Surrogate-model predictions

Within ML-predicted HSE06, the Sn–Li complex (Sn_Al–Li_Al) in wurtzite AlN is found to have a complex binding energy (energy released on pairing) for (Li_Al–Sn_Al)^{-3} formed from Li_Al^{-2} + Sn_Al^{-1} of -0.57 eV.
The Co–vacancy pair moving on the Si sublattice in 3C-SiC (space group F-43m, cubic) (q=+2) was studied in surrogate r²SCAN, where its migration barrier equals 5.52 eV.
Within ML-predicted HSE06, the Sr–vacancy pair moving on the Al sublattice in corundum Al2O3 (space group R-3c, rhombohedral) (q=-4) is found to have a migration barrier of 2.82 eV.
Within surrogate HSE06, the Ge–Cd complex (Ge_Zr–Cd_Zr) in baddeleyite (ZrO2) (remark: shallow levels aren't counted) is found to have a (-1/0) CTL above the VBM of 1.3 eV.
Within ML-predicted HSE06, the F–Ba complex (F_i–Ba_Hf) in HfZrO4 (space group Pc, monoclinic) (an ordered alloy) is found to have a complex binding energy (energy released on pairing) for Fermi energy at the conduction band edge of 0.56 eV.
Within ML-predicted HSE06, Lu on Zn's site next to a vacancy of Zn in wurtzite ZnO (space group P63mc) is found to have a complex binding energy (energy released on pairing) for (Lu_Zn–V_Zn)^{-1} formed from Lu_Zn^{+1} + V_Zn^{-2} of 1.25 eV.
The Nb–Ca complex (Nb_Ga–Ca_Ga) in monoclinic Ga2O3 was studied in ML-HSE06, where its complex binding energy (energy released on pairing) for Fermi energy at mid-gap equals 1.07 eV.
The Mn–vacancy pair moving on the Hf sublattice in monoclinic HfO2 (space group P21/c, monoclinic) (q=-1) was studied in surrogate r²SCAN, where its migration barrier equals 2.99 eV.
Within ML-estimated r²SCAN, diffusion of interstitial C in zinc-blende GaSb (space group F-43m, cubic) (q=-2) is found to have a migration barrier of 0.79 eV.
Within estimated HSE06, the Ni–vacancy complex (Ni_i–V_Ge) in diamond-cubic Ge (space group Fd-3m, cubic) is found to have a complex binding energy (energy released on pairing) for (V_Ge–Ni_i)^{-1} formed from V_Ge^{-1} + Ni_i^{0} of 1.34 eV.
Within surrogate HSE06, the Nb–Cd complex (Nb_Ga–Cd_Ga) in alpha-GaN is found to have a complex binding energy (energy released on pairing) for (Cd_Ga–Nb_Ga)^{+1} formed from Cd_Ga^{-1} + Nb_Ga^{+2} of 1.13 eV.
The Pd–F complex (Pd_Si–F_Si) in c-Si was studied in surrogate HSE06, where its complex binding energy (energy released on pairing) for neutral defects equals 2.11 eV.
The Mn–F complex (Mn_i–F_i) in zinc-blende GaAs (space group F-43m, cubic) was studied in ML-predicted HSE06 (remark: shallow levels aren't counted), where its (0/+1) CTL above the VBM equals 0.61 eV.
Within ML-r²SCAN, diffusion of interstitial Pd in α-quartz SiO2 (space group P3221, trigonal) (q=+2) is found to have a migration barrier of 0.51 eV.
The Se–Ag complex (Se_N–Ag_Si) in β-Si3N4 was studied in surrogate HSE06, where its complex binding energy (energy released on pairing) for (Ag_Si–Se_N)^{0} formed from Ag_Si^{-1} + Se_N^{+1} equals 1.83 eV.
Be on C's site next to interstitial Fe in C (space group Fd-3m) was studied in ML-HSE06, where its complex binding energy (energy released on pairing) for Fermi energy at the valence band edge equals 4.17 eV.
Li on B's site next to Na on B's site in h-BN (space group P63/mmc) was studied in estimated HSE06 (remark: shallow levels aren't counted), where its (-3/-2) CTL below the CBM equals 1.47 eV.
Within surrogate HSE06, the Cr–vacancy complex (Cr_i–V_S) in 2H-MoS2 is found to have a complex binding energy (energy released on pairing) for neutral defects of 2.97 eV.
Within ML-HSE06, the Zn–W complex (Zn_Sn–W_Sn) in tetragonal rutile SnO2 is found to have a complex binding energy (energy released on pairing) for neutral defects of 4.99 eV.
Al on Y's site next to Ti on Y's site in cubic Y2O3 (space group Ia-3) was studied in ML-predicted HSE06, where its complex binding energy (energy released on pairing) for (Al_Y–Ti_Y)^{-2} formed from Al_Y^{-1} + Ti_Y^{-1} equals 0.18 eV.
Diffusion of interstitial W in bixbyite Sc2O3 (space group Ia-3, cubic) (q=+2) was studied in surrogate HSE06, where its migration barrier equals 2.41 eV.
The O–vacancy pair moving on the Cu sublattice in fcc Cu (space group Fm-3m, cubic) was studied in ML-r²SCAN, where its migration barrier equals 0.77 eV.
Diffusion of interstitial Cd in zircon-type HfSiO4 (space group I41/amd, tetragonal) (q=+2) was studied in estimated r²SCAN, where its migration barrier equals 0.14 eV.